Estimates for ideal, clean interfaces

When cadmium bromide (0001) [4H polytype]/calcium magnesium nitride (10-11) is calculated with ML-r2SCAN+rVV10, the work of separation is 0.31 J/m². We ran ML-r2SCAN+rVV10 on P6/mmm ScB2(0001) on Immm Nb3B4(001) and found that its work of separation is 5.53 J/m².